Surrogate-model predictions

- bcc Ta(100) deposited on tetragonal Ba2ZnN2(001): ML-estimated r2SCAN+rVV10 (remark: this method failed a lab check: work of separation) work of interfacial separation 1.98 J/m2
- orthorhombic IrSi(011) deposited on hexagonal AuSn(10-10): ML-estimated r2SCAN+rVV10 work of interfacial separation 2.13 J/m2